amorphous Nb0.53Ge0.4Ti0.07Ox was studied in ML-r2SCAN (remark: a learned potential made the glass), where its static dielectric constant equals 13.4.
Within ML-r2SCAN, amorphous Zn81Y11S8 oxide (remark: a learned potential made the glass) is found to have a static dielectric constant of 12.9.